{"formula": "columbite-(Mn) (MnNb₂O₆)", "xc": "ML-r2SCAN+U", "estimated minimum direct band gap [eV]": 2.6}